Rough figures, taken from calculations and perturbed at random.

For a system consisting of a vertical PdSe₂/MoTeS heterostructure of monolayers, the approximate r²SCAN+rVV10 with HSE06 band edges electron barrier from MoTeS into PdSe₂ is 0.95 eV.
Entry for a vertical Cu₂WS₄/MoSTe heterostructure of monolayers: approximate r²SCAN+rVV10 with HSE06 band edges electron barrier from MoSTe into Cu₂WS₄ = -0.80 eV.
[approximate r²SCAN+rVV10 with HSE06 band edges] The electron barrier from MoTeS into Mo₀.₅W₀.₅Te₂ for Mo0.5W0.5Te2 on MoTeS is about 0.92 eV.
Approximate r²SCAN+rVV10 with HSE06 band edges puts the electron barrier from PdSe₂ into MoSTe for a vertical MoSTe/PdSe₂ heterostructure of monolayers at about 0.2 eV.
For HfSe3 on BiOBr, the approximate r²SCAN+rVV10 with HSE06 band edges electron barrier from BiOBr into HfSe₃ is 0.5 eV.
The approximate r²SCAN+rVV10 with HSE06 band edges number for the electron barrier from MoSe₂ into ZrSeS of ZrSeS on MoSe2 is -1.21 eV.
At the approximate r²SCAN+rVV10 with HSE06 band edges level, the electron barrier from Bi₂Te₂S into PbO for a vertical PbO/Bi₂Te₂S heterostructure of monolayers is about 2.78 eV.
Approximate r²SCAN+rVV10 with HSE06 band edges electron barrier from ZrNCl into SnS for a vertical SnS/ZrNCl heterostructure of monolayers (remark: unreliable, as it has next to no gap): 1.57 eV.
